# Approximate values from a learned model for possibly hypothetical materials (not simulated directly)

BaPdCl4 (I4/mcm), (211) surface, from the bulk band edges
functional: ML-r²SCAN
valence band maximum below the vacuum level: 6.58 eV

LaGa2/AlGaAs2(001) Schottky junction
functional: ML-r²SCAN with HSE06 band edges
remark: this method failed a lab check
barrier height ΦBn: 0.63 eV

amorphous Nb37Ag17Se46
functional: ML-r²SCAN+rVV10
remark: a learned potential made the glass
ΔEf: -0.40 eV/atom

Pm-3m Sr3SnO(100) grown on Pnma Mg2SiO4(100)
functional: ML-r²SCAN+rVV10
remark: this method failed a lab check
ideal work of separation (W_sep): 1.59 J/m^2

orthorhombic ordered Hg0.25Zn0.75Te (No. 31), substitutional nitrogen impurity at the tellurium site (N_Te)
functional: an ML model of the study of a defect (r²SCAN+rVV10, against HSE06's band edges)
remark: further charges may be stable
defect formation energy at mid-gap under the most favorable growth conditions: 2.69 eV

monolayer WS2 on Cd(10-10)
functional: ML-r²SCAN+rVV10
unrelaxed interfacial cleavage energy: 0.40 J/m^2

Al with I in solid solution (650 K)
functional: ML-r²SCAN
grain boundary segregation free energy: -1.78 eV

monoclinic Y7Si15C5 (No. 8)
functional: ML-r²SCAN
plasma frequency: 2.69 eV

monoclinic Tl2NiF8 (No. 15)
functional: ML-r²SCAN+U+rVV10
K0: 72 GPa

triclinic Tb2Ca4Te3O4 (No. 1)
functional: ML-r²SCAN
me*: 0.85 m0

hexagonal PtSb (No. 194)
functional: ML-r²SCAN
elastic shear modulus: 32.4 GPa

Zr0.85Fe0.11Nb0.04 amorphous alloy
functional: ML-r²SCAN
remark: a learned potential made the glass
density (d): 6.72 g/cm³

amorphous aluminum boron oxynitride (Al0.67B0.33O1.167N0.222)
functional: ML-r²SCAN
remark: a learned potential made the glass
static dielectric constant: 7.30

La0.5Y0.5Al0.25In0.75O3/KTaO3 on KNbO3(001)
functional: an ML model of a dielectric-dependent hybrid with spin–orbit coupling
remark: this method failed a lab check
VBM of La0.5Y0.5Al0.25In0.75O3 relative to KTaO3: 0.15 eV

Zr6CuAl (I4/mmm)
functional: ML-r²SCAN
K0: 102 GPa

Co2Si/Si(100) Schottky junction, with segregated Al
functional: ML-r²SCAN
specific interfacial energy: 0.60 J/m^2

amorphous Hf83Al9Si8 oxynitride with 9% N
functional: ML-r²SCAN+rVV10
remark: a learned potential made the glass
density (d): 8.64 g/cm³

tetragonal AlMg30SeO32 (No. 123)
functional: ML-r²SCAN+U
me*: 1.82 m0

tetragonal Mo2AcRbO8 (No. 126)
functional: ML-HSE06
optical permittivity ε_opt: 3.14

ScB12/N-terminated diamond(100) Schottky junction
functional: ML-r²SCAN with HSE06 band edges
remark: this method failed a lab check
barrier height ΦBn: 3.18 eV

tetragonal PtAu4 (001) surface (No. 87)
functional: ML-r²SCAN
work function: 5.23 eV

Al0.375Ga0.625As0.5625Sb0.4375/InAs1−xPx (x = 0.375) on a (110) InP substrate
functional: ML-HSE06 with spin–orbit coupling
remark: this method failed a lab check
CBM of InAs0.625P0.375 relative to Al0.375Ga0.625As0.5625Sb0.4375: -0.68 eV

V3Sb/Cd2SeTe(110) Schottky junction
functional: ML-r²SCAN with HSE06 band edges
remark: this method failed a lab check
barrier height ΦBn: -0.13 eV

tetragonal MnAgO2 (No. 88)
functional: ML-r²SCAN+U
elastic shear modulus: 29.4 GPa